Estimates for ideal, clean interfaces

| compound | theory | remark | work of separation [J/m²] |
|---|---|---|---|
| YSi(010)/La2O2Te(102) | ML-predicted r²SCAN+rVV10 | this method failed a lab check: work of separation | 1.2 |
| LiZn(111)/V(100) | ML-predicted r²SCAN+rVV10 | - | 2.32 |
| Ag(110)/RbNdS2(10-11) | ML-predicted r²SCAN+rVV10 | this method failed a lab check: work of separation | 0.59 |
| FePd(001)/V3Ge(100) | ML-predicted r²SCAN+rVV10 | - | 5.38 |
| TiRu(100)/PbS(100) | ML-predicted r²SCAN+rVV10 | this method failed a lab check: work of separation | 2.66 |
| Cu2GeTe3(010)/Ba2In2O5(100) | ML-predicted r²SCAN+rVV10 | this method failed a lab check: work of separation | 1.75 |
| CaTi2O4(010)/Si(111) | ML-predicted r²SCAN+rVV10 | this method failed a lab check: work of separation | 2.15 |
| BaSrTi2O6(110) [perovskite (100)]/AlAs(110) | ML-predicted r²SCAN+rVV10 | - | 1.02 |
| AuZn(100)/Bi(0001) | ML-predicted r²SCAN+rVV10 | - | 0.97 |
| NbAs(103)/hexagonal CdSe(11-20) | ML-predicted r²SCAN+rVV10 | this method failed a lab check: work of separation | 0.68 |
| YSi(111)/Rb2S(110) | ML-predicted r²SCAN+rVV10 | this method failed a lab check: work of separation | 0.71 |
| CuGaO2(01-12)/MgO(100) | ML-predicted r²SCAN+rVV10 | - | 1.51 |
| LaCuO3(01-12)/FeP2(101) | ML-predicted r²SCAN+rVV10 | this method failed a lab check: work of separation | 3.99 |
| Pnma Ni3B(010) on F-43m AlSb(111)B | ML-predicted r²SCAN+rVV10 | this method failed a lab check: work of separation | 2.83 |
| β-W(110)/TlBiS2(10-14) | ML-predicted r²SCAN+rVV10 | this method failed a lab check: work of separation | 3.08 |
| P63/mmc Hf3Al3C5(0001) on P-3m1 PtTe2(0001) | ML-predicted r²SCAN+rVV10 | - | 1.53 |